{"formula": "Ca5Bi2O2", "sg": "Ima2", "case": "(010) surface", "xc": "ML-r²SCAN+rVV10", "surface energy [J/m²]": 0.79}